A fitted model's guesses for real and hypothetical materials.

Calculations on the GaSb/In0.875Al0.125As0.5Sb0.5 interface on a (001) InAs substrate with ML-HSE06 + SOC (remark: this method failed a lab check) yield a hole barrier from GaSb into In0.875Al0.125As0.5Sb0.5 of 0.2 eV.
Calculations on In0.5Al0.5As/Al0.0625Ga0.9375As0.5625Sb0.4375 on InP(001) with ML-HSE06 + SOC (remark: this method failed a lab check) yield a hole barrier from In0.5Al0.5As into Al0.0625Ga0.9375As0.5625Sb0.4375 of -0.6 eV.